Calculated results with some random noise added

theta-Al2O3 [C2/m], vacancy on the Al sublattice in the first coordination shell of a single F atom replacing O by approximate HSE06 → energy gain upon F_O(+1) + v_Al(-1) → F_O–v_Al(0) 1.2 eV
monoclinic HfO2 [P21/c], S on the O site paired with a missing O atom by approximate HSE06 (remark: a level of S_O–v_O may be missing) → binding energy (positive if they attract) (S_O(0) + v_O(+1) → S_O–v_O(+1)) 0.57 eV